ML-r2SCAN+rVV10 predicts that Cs2LiTaSe4 (cesium lithium tantalum selenide) [Fddd] (remark: without LO-TO splitting) has a top zone-centre optical mode of 371 cm-1.
ML-r²SCAN gives LaYW2N6 (lanthanum yttrium tungsten nitride) [Pmc2_1] (remark: without LO-TO splitting) a top zone-centre optical mode of 952 cm-1.
ML-r2SCAN+rVV10 gives Tl3U2NpTe6 [C2/m] (remark: without LO-TO splitting) a top zone-centre optical mode of 132 cm-1.
ML-r²SCAN gives RbCuHfSe3 (rubidium copper hafnium selenide) [Cmcm] (remark: without LO-TO splitting) a top zone-centre optical mode of 219 cm-1.
ML-r²SCAN gives FeGa3 [Pm-3m] (remark: without LO-TO splitting) a top zone-centre optical mode of 278 cm-1.
ML-r2SCAN+rVV10 gives HfSi4P6S10 [P2_1/m] (remark: without LO-TO splitting) a top zone-centre optical mode of 658 cm-1.
ML-r²SCAN gives the Sc-Pd compound ScPd [Cmcm] (remark: without LO-TO splitting) a top zone-centre optical mode of 220 cm-1.
ML-r2SCAN+U predicts that ZnNi3B4O10 [C2/c] (remark: without LO-TO splitting) has a top zone-centre optical mode of 1366 cm-1.
ML-r2SCAN+rVV10 gives Ir3Si5 [P21/c] (remark: without LO-TO splitting) a top zone-centre optical mode of 509 cm-1.
ML-r²SCAN gives Cs4Zn3F10 (cesium zinc fluoride) [Cmce] (remark: without LO-TO splitting) a top zone-centre optical mode of 482 cm-1.
ML-r2SCAN+rVV10 gives PbSr(MoO4)(OH)2 [P63] (remark: without LO-TO splitting) a top zone-centre optical mode of 3281 cm-1.
ML-r²SCAN gives Ca2CrCdGa2O12 [I4_1/a] (remark: without LO-TO splitting) a top zone-centre optical mode of 918 cm-1.
ML-r²SCAN predicts that CeMg2Si2-type BaPd2As2 (remark: without LO-TO splitting) has a top zone-centre optical mode of 214 cm-1.
ML-r2SCAN+rVV10 gives Rb2ZrMnGeTe4Se2 [C2/c] (remark: without LO-TO splitting) a top zone-centre optical mode of 260 cm-1.
ML-r²SCAN gives Cu3TaSe3Te [R3m] (remark: without LO-TO splitting) a top zone-centre optical mode of 286 cm-1.
ML-r2SCAN+rVV10 gives Li3TaSe4 (lithium tantalum selenide) [I-43m] (remark: without LO-TO splitting) a top zone-centre optical mode of 332 cm-1.